Machine-learning estimates for possibly hypothetical materials (not calculations):

formula; symmetry; theory; highest phonon frequency [cm-1]
triclinic SrBe4SiAs2Au2S5; P-1; ML-r2SCAN+rVV10; 648
rhombohedral CrSm3S6; R-3; ML-r2SCAN+U; 355
hexagonal Mg5W; P6322; ML-r²SCAN; 332
cubic Al2Y2O7; Fd-3m; ML-r2SCAN+U; 749